Formula & Space group & Case & Method & Median heat-carrier speed [km/s] \\
\hline
pseudobrookite CoTi$_2$O$_5$ & - & for T = 300 K & ML-r2SCAN+U & 3.76 \\
LaTm$_3$Se$_3$S$_3$ & I2$_1$3 & for T = 300 K & ML-r²SCAN & 1.89 \\
Ba2Si2GePtO8 & P1 & at 300 K & ML-r2SCAN+rVV10 & 2.27 \\
Ba$_3$Sc$_2$O$_5$Se & P4/mmm & for T = 300 K & ML-r²SCAN & 2.45 \\